Yb2CSe in P63/mmc by ML-r2SCAN+rVV10 => shear modulus G 57 GPa
CdSe0.875S0.125/Al0.875Ga0.125As0.375Sb0.625 heterojunction, strained to In0.4375Ga0.5625As (001) by ML-HSE06 + SOC (remark: this method failed a lab check) => CBM of the second layer relative to the first layer 1.10 eV